These calculated values have been blurred a little, so none is exact.

With exchange and correlation described by approximate HSE06, the transition level above valence band (+2/+1) for a vacancy on the oxygen sublattice next to a vacancy on the oxygen sublattice (VO–VO) in ordered Hf0.5Zr0.5O2 (Pc, No. 7, ordered alloy structure) is about 3.53 eV.
If you need the metastable transition level above valence band (-3/-4) for a substitutional aluminum impurity at the zirconium site next to a substitutional gallium impurity at the hafnium site (AlZr–GaHf) in ordered Hf0.5Zr0.5O2 (Pc, No. 7, ordered alloy structure) (remark: some electrons of Al_Zr–Ga_Hf(-4) may be the host's own; the host may rearrange around Al_Zr–Ga_Hf(-4)), approximate HSE06 gives about 5.40 eV.
Approximate HSE06 + SOC predicts the shift of the electron barrier for silicon contacted by amorphous Pt0.50Si0.50 (sample 1) with Sb in place of Si at site 1 of plane 1 (4 neighboring Si atoms) to be about -0.3 eV.
The approximate r²SCAN (VASP, relaxed) prediction for the shift of the electron barrier of the Sb-for-Si substitution in layer 2 of a-Ti0.50Si0.50/Si interface sample 17 (site 4, NN: 3 Ti + 3 Si) is -0.20 eV.
For SrS (100) grown on BaHBr (001), approximate r²SCAN+rVV10 with HSE06 band edges gives the conduction offset (film less substrate) as about 0.42 eV.
Going by approximate HSE06, the binding energy (positive if they attract) (between neutral defects) for a substitutional arsenic dopant next to a substitutional arsenic dopant (AsSi–AsSi) in elemental silicon-I should be about -0.1 eV.
Entry for NaMgAs (001) grown on SrZnO2 (100): approximate r²SCAN+rVV10 with HSE06 band edges conduction offset (film less substrate) = about -0.41 eV.
Turning to sample 2 of Si0.5Ge0.5 contacted by amorphous Ti0.33(Si,Ge)0.67 with the Si atom at site 1 of plane 2 (adjacent to 2 Ge and 2 Si) replaced by Ga, the approximate r²SCAN (VASP, relaxed) segregation energy from the bulk amounts to 0.02 eV.
We report the approximate r2SCAN energy relative to the main interface site (in place of Ga, in the eighth atomic layer of GaAs) for Al_Ga or Al_In at the In0.5Ga0.5P/GaAs(001) interface (1.56×10¹⁴ atoms/cm²) as 0.1 eV.
